Estimates, from a fitted model

Each compound, then its ML-estimated band gap [eV]
Li3Sb2Br9, 2.73
Sn3CoNa2S8, 1.59
TaKGeS5, 1.82
FeLi3C6N6, 4.22
Se0.48O0.52, 3.28
WZn2SeO7, 4.37
Sn3Nd4Pr3K3O18, 4.32
BiMgO3, 2.14
Ca3Si0.8Ge0.2O, 0.83
Cs2K2Ga10O17, 4.42
NaGaS2, 3.55
Al0.52Ga0.48AgO2, 2.77
Li2Pt0.15Ni0.85Sn3S8, 1.29
Zn0.9725Hg0.0275S, 3.38
Hf0.05Li0.95Br, 5.03
Li3CrC6O6, 3.02
CdKAs, 0.43
Dy2Se3, 1.82
Cs2Ag0.97Na0.03BiCl6 (Fm-3m, cubic), 2.74
Ni3Tl2Se4, 0.62
Ge0.6Sn0.4O2 (P42/mnm, tetragonal), 4.04
Ba0.5Ta0.9Sb0.1O3, 3.70
K2TeWO6, 3.78
Bi4ICl1.5Br1.5O4, 2.05